ML estimates (not first-principles results):

crystal, space group, system, functional, remark, result
monoclinic neptunium tantalum oxide (NpTaO₆), No. 12, (201) surface plane, ML-r2SCAN, -, E_vac − E_VBM 7.9 eV
P63/m Nb3Te4(10-10) on I-4 Cu2ZnSnS4(100), -, -, ML-r2SCAN+rVV10 with HSE06 band edges, this method failed a lab check, electron Schottky barrier 0.5 eV
orthorhombic calcium selenate (CaSeO₄), No. 62, -, "ML-r2SCAN, quasi-harmonic to first order", -, r2SCAN-calculated average linear thermal expansivity at T = 300 K 16 ×10⁻⁶ K⁻¹
hexagonal Co-In compound Co₃In, No. 194, -, ML-r2SCAN, -, shear elastic modulus 46 GPa
amorphous Zr₁₃.₃Si₁₂.₅Ba₁₀.₈La₅O₃₅.₆N₂₂.₈, -, -, ML-r2SCAN+rVV10, a learned potential made the glass, elastic modulus 82 GPa
orthorhombic Lu₂SnI₂Cl₆, No. 22, -, ML-r2SCAN, -, electronic contribution to the dielectric constant from r2SCAN 3.5
SiC(110) (F-43m) on orthorhombic CaZrO₃(001), -, -, ML-r2SCAN+rVV10 with HSE06 band edges, -, valence band offset ΔEv (positive if lower in CaZrO₃) 2.7 eV
Ga2SiSe, I-42d, interstitial Al, "an ML model of the study of a defect (r2SCAN, against HSE06's band edges)", further charges may be stable, "defect formation energy E_f (EF at midgap, most favorable chemical potentials) 3.2 eV"